Lu₂O₃ on 4H-SiC by ML-r2SCAN with hybrid band edges (remark: a learned potential made the glass; this method failed a lab check) -> conduction band offset (CBO, Lu₂O₃ relative to 4H-SiC) -0.09 eV
Zr₀.₇Sr₀.₃O₁.₇ on SiGe by ML-r2SCAN with hybrid band edges (remark: a learned potential made the glass; this method failed a lab check) -> conduction band offset (CBO, Zr₀.₇Sr₀.₃O₁.₇ relative to SiGe) 1.87 eV
Nb₀.₈Hf₀.₂O₂.₄ on GaN by ML-r2SCAN with hybrid band edges (remark: a learned potential made the glass; this method failed a lab check) -> conduction band offset (CBO, Nb₀.₈Hf₀.₂O₂.₄ relative to GaN) 0.87 eV
Ti₀.₈Hf₀.₂O₂ on 4H-SiC by ML-r2SCAN with hybrid band edges (remark: a learned potential made the glass; this method failed a lab check) -> conduction band offset (CBO, Ti₀.₈Hf₀.₂O₂ relative to 4H-SiC) -0.30 eV
P₀.₅Nd₀.₅O₁.₇₁N₀.₁₉ on 4H-SiC by ML-r2SCAN with hybrid band edges (remark: a learned potential made the glass; this method failed a lab check; 4f levels left out) -> conduction band offset (CBO, P₀.₅Nd₀.₅O₁.₇₁N₀.₁₉ relative to 4H-SiC) 2.27 eV
amorphous Y0.5Sr0.5O1.5N0.17 on 4H-SiC by ML-r2SCAN with hybrid band edges (remark: a learned potential made the glass; this method failed a lab check) -> conduction band offset (CBO, Y₀.₅Sr₀.₅O₁.₅N₀.₁₇ relative to 4H-SiC) -0.20 eV
BaO on Ga₂AsSb by ML-r2SCAN with hybrid band edges (remark: a learned potential made the glass; this method failed a lab check) -> conduction band offset (CBO, BaO relative to Ga₂AsSb) 1.42 eV
amorphous La0.6Ti0.4O1.46Zr0.16 on Ge7Sn by ML-r2SCAN with hybrid band edges (remark: a learned potential made the glass; this method failed a lab check) -> conduction band offset (CBO, La₀.₆Ti₀.₄O₁.₄₆Zr₀.₁₆ relative to Ge₇Sn) 2.79 eV
Y₀.₉Ga₀.₁O₁.₅ on GaAs by ML-r2SCAN with hybrid band edges (remark: a learned potential made the glass; this method failed a lab check) -> conduction band offset (CBO, Y₀.₉Ga₀.₁O₁.₅ relative to GaAs) 1.64 eV
Nb₀.₉Hf₀.₁O₂.₁N₀.₂₃ on GaN by ML-r2SCAN with hybrid band edges (remark: a learned potential made the glass; this method failed a lab check) -> conduction band offset (CBO, Nb₀.₉Hf₀.₁O₂.₁N₀.₂₃ relative to GaN) 0.60 eV
Y₀.₈Hf₀.₂S₁.₆ on GaN by ML-r2SCAN with hybrid band edges (remark: a learned potential made the glass; this method failed a lab check) -> conduction band offset (CBO, Y₀.₈Hf₀.₂S₁.₆ relative to GaN) 0.97 eV
Si₂Y₂O₇ on SiGe by ML-r2SCAN with hybrid band edges, after melting in r2SCAN (remark: this method failed a lab check) -> conduction band offset (CBO, Si₂Y₂O₇ relative to SiGe) 2.67 eV
B₀.₇Nb₀.₃O₁.₈ on WSe₂ monolayer by ML-r2SCAN with hybrid band edges (remark: a learned potential made the glass; this method failed a lab check) -> conduction band offset (CBO, B₀.₇Nb₀.₃O₁.₈ relative to WSe₂) 0.26 eV
Er₂Ge₂O₇ on 4H-SiC by ML-r2SCAN with hybrid band edges (remark: a learned potential made the glass; this method failed a lab check; 4f levels left out) -> conduction band offset (CBO, Er₂Ge₂O₇ relative to 4H-SiC) 0.19 eV
amorphous Sc0.7P0.3O1.8 on 4H-SiC by ML-r2SCAN with hybrid band edges (remark: a learned potential made the glass; this method failed a lab check) -> conduction band offset (CBO, Sc₀.₇P₀.₃O₁.₈ relative to 4H-SiC) 1.80 eV
amorphous B2O3 on 4H-SiC by ML-r2SCAN with hybrid band edges (remark: a learned potential made the glass; this method failed a lab check) -> conduction band offset (CBO, B₂O₃ relative to 4H-SiC) 3.68 eV
Sn₀.₈Ti₀.₂O₂ on MoSe₂ monolayer by ML-r2SCAN with hybrid band edges (remark: a learned potential made the glass; this method failed a lab check) -> conduction band offset (CBO, Sn₀.₈Ti₀.₂O₂ relative to MoSe₂) -1.19 eV
Ca₀.₈Hf₀.₂O₁.₂ on GaN by ML-r2SCAN with hybrid band edges (remark: a learned potential made the glass; this method failed a lab check) -> conduction band offset (CBO, Ca₀.₈Hf₀.₂O₁.₂ relative to GaN) 1.31 eV
Ti₀.₇Ga₀.₃O₁.₈₅ on GaN by ML-r2SCAN with hybrid band edges (remark: a learned potential made the glass; this method failed a lab check) -> conduction band offset (CBO, Ti₀.₇Ga₀.₃O₁.₈₅ relative to GaN) 0.92 eV
amorphous GaLuO3 on Si by ML-r2SCAN with hybrid band edges (remark: a learned potential made the glass; this method failed a lab check) -> conduction band offset (CBO, GaLuO₃ relative to Si) 0.65 eV
La₀.₇Ba₀.₃O₁.₃₅ on MoS₂ monolayer by ML-r2SCAN with hybrid band edges (remark: a learned potential made the glass; this method failed a lab check) -> conduction band offset (CBO, La₀.₇Ba₀.₃O₁.₃₅ relative to MoS₂) 3.49 eV
Ta₀.₆La₀.₄O₂.₁ on GaN by ML-r2SCAN with hybrid band edges (remark: a learned potential made the glass; this method failed a lab check) -> conduction band offset (CBO, Ta₀.₆La₀.₄O₂.₁ relative to GaN) 1.69 eV
Pr₂Si₂O₇ on Ge by ML-r2SCAN with hybrid band edges (remark: a learned potential made the glass; this method failed a lab check; 4f levels left out) -> conduction band offset (CBO, Pr₂Si₂O₇ relative to Ge) 3.39 eV
amorphous Ba2Nb2O7 on InP by ML-r2SCAN with hybrid band edges (remark: a learned potential made the glass; this method failed a lab check) -> conduction band offset (CBO, Ba₂Nb₂O₇ relative to InP) 2.27 eV
Ta₀.₇Pr₀.₃O₂.₂ on GaN by ML-r2SCAN with hybrid band edges (remark: a learned potential made the glass; this method failed a lab check; 4f levels left out) -> conduction band offset (CBO, Ta₀.₇Pr₀.₃O₂.₂ relative to GaN) 1.57 eV
Al₀.₉Ho₀.₁O₁.₅ on 4H-SiC by ML-r2SCAN with hybrid band edges (remark: a learned potential made the glass; this method failed a lab check; 4f levels left out) -> conduction band offset (CBO, Al₀.₉Ho₀.₁O₁.₅ relative to 4H-SiC) 0.95 eV
Ti₀.₉Ta₀.₁S₂.₀₅ on GaN by ML-r2SCAN with hybrid band edges (remark: a learned potential made the glass; this method failed a lab check) -> conduction band offset (CBO, Ti₀.₉Ta₀.₁S₂.₀₅ relative to GaN) 0.64 eV
Dy₀.₉Hf₀.₁O₁.₅₅ on 4H-SiC by ML-r2SCAN with hybrid band edges (remark: a learned potential made the glass; this method failed a lab check; 4f levels left out) -> conduction band offset (CBO, Dy₀.₉Hf₀.₁O₁.₅₅ relative to 4H-SiC) -0.13 eV
Ta₀.₇Ho₀.₃O₂.₂ on GaN by ML-r2SCAN with hybrid band edges (remark: a learned potential made the glass; this method failed a lab check; 4f levels left out) -> conduction band offset (CBO, Ta₀.₇Ho₀.₃O₂.₂ relative to GaN) 1.50 eV
Dy₀.₇Ga₀.₃O₀.₉₁N₀.₃₉ on 4H-SiC by ML-r2SCAN with hybrid band edges (remark: a learned potential made the glass; this method failed a lab check; 4f levels left out) -> conduction band offset (CBO, Dy₀.₇Ga₀.₃O₀.₉₁N₀.₃₉ relative to 4H-SiC) -0.34 eV
Al₀.₉Y₀.₁O₁.₅ on 4H-SiC by ML-r2SCAN with hybrid band edges (remark: a learned potential made the glass; this method failed a lab check) -> conduction band offset (CBO, Al₀.₉Y₀.₁O₁.₅ relative to 4H-SiC) 0.93 eV